Neural-network predictions for possibly hypothetical materials.

| formula | symmetry | method | imaginary part of the dielectric function at 633 nm |
|---|---|---|---|
| CdPr | #87 | ML-r²SCAN | 18.6 |